Estimates from a network trained on simulations for real and hypothetical materials:

[ML-r2SCAN+rVV10] Sn(100)/FeB-type TiSi(210) (remark: this method failed a lab check): work of interfacial separation per unit area = 1.49 J/m²
[ML-r2SCAN+rVV10] Au(111)/Sr-terminated cubic perovskite-type SrVO3(001) (remark: this method failed a lab check): work of interfacial separation per unit area = 1.22 J/m²